A fitted model's guesses for possibly hypothetical materials:

With ML-r2SCAN, we obtain for intermetallic ZrAu2Zn2 (Cmcm) an ε_2^inter(1.5 eV) of 24.1.
Calculations on the yttrium copper platinum selenide Y5Cu3Pt6Se (R-3m) with ML-r2SCAN yield an ε_2^inter(1.5 eV) of 22.1.
Calculations on intermetallic MgPd6Au2 (C2/m) with ML-r2SCAN yield an ε_2^inter(1.5 eV) of 26.5.
Calculations on the scandium nickel carbide Sc2NiC6 (Pbam) with ML-r2SCAN yield an ε_2^inter(1.5 eV) of 14.5.
With ML-r2SCAN, we obtain for GeHf4S8 (C2/m) an ε_2^inter(1.5 eV) of 1.07.
With ML-r2SCAN, we obtain for Ba2AuGa2 (C2/c) an ε_2^inter(1.5 eV) of 19.5.
Calculations on the barium arsenide Ba5As2 (C2/c) with ML-r2SCAN yield an ε_2^inter(1.5 eV) of 7.4.
With ML-r2SCAN, we obtain for the calcium iron copper arsenide CaFeCuAs2 (I-4m2) an ε_2^inter(1.5 eV) of 17.0.
Calculations on FeMoP4Pd2 (R-3c) with ML-r2SCAN yield an ε_2^inter(1.5 eV) of 26.1.
Calculations on intermetallic IrPd2Mg8 (C2/m) with ML-r2SCAN yield an ε_2^inter(1.5 eV) of 17.0.
With ML-r2SCAN, we obtain for the neodymium nickel platinum carbide Nd3Ni3Pt6C8 (R3m) an ε_2^inter(1.5 eV) of 19.7.
Calculations on Ta3RhNi2 (P4/mmm) with ML-r2SCAN yield an ε_2^inter(1.5 eV) of 31.2.
With ML-r2SCAN, we obtain for intermetallic VCo4Sn6 (I-42m) an ε_2^inter(1.5 eV) of 20.0.
With ML-r2SCAN, we obtain for the calcium magnesium tin germanide Ca12Mg10SnGe (Cmmm) an ε_2^inter(1.5 eV) of 15.7.
Calculations on intermetallic La3RuSn (P6_3/mmc) with ML-r2SCAN+rVV10 yield an ε_2^inter(1.5 eV) of 24.9.
With ML-r2SCAN, we obtain for intermetallic Th2Ir2Zn3 (C2/m) an ε_2^inter(1.5 eV) of 24.2.
With ML-r2SCAN, we obtain for Ca4PtAs3 (Pmm2) an ε_2^inter(1.5 eV) of 5.84.
With ML-r2SCAN, we obtain for ScHf3Ti3N8 (R-3m) an ε_2^inter(1.5 eV) of 1.61.
Calculations on the strontium niobium oxide SrNbO3 (Pnma) with ML-r2SCAN+rVV10 yield an ε_2^inter(1.5 eV) of 0.121.
Calculations on intermetallic BaSrInGa (F-43m) with ML-r2SCAN yield an ε_2^inter(1.5 eV) of 18.7.
With ML-r2SCAN, we obtain for intermetallic RuPtZnIr (I2_12_12_1) an ε_2^inter(1.5 eV) of 51.6.
Calculations on Ce6SbAs2S3 (C2/m) with ML-r2SCAN yield an ε_2^inter(1.5 eV) of 5.35.
With ML-r2SCAN, we obtain for Y2In9Cu4Ni3Ru2 (P4/nmm) an ε_2^inter(1.5 eV) of 23.8.
With ML-r2SCAN, we obtain for the barium nickel arsenide BaNiAs2 (Fmm2) an ε_2^inter(1.5 eV) of 11.0.